## Rb2ReBr6 [Fm-3m, no. 225]
ML-r2SCAN+rVV10 results
electron effective mass: 1.40 mₑ

## Ta2SiO7 [P2/c, no. 13]
ML-HSE06, on the structure from r2SCAN results
high-frequency dielectric constant (HSE06): 3.92

## CeO2(110) on a TiO2(110) (P42/mnm) substrate, lattice match 4
ML-r2SCAN+rVV10 results
remark: this method failed a lab check
work of separation (WoS): 1.08 J/m^2

## amorphous SiO2/HfO2 gate stack with 75% V–25% Ag oxide dipole layer
ML-r²SCAN results
remark: a learned potential made the glass; this method failed a lab check; the HfO2 is largely crystalline
threshold voltage shift: -0.425 V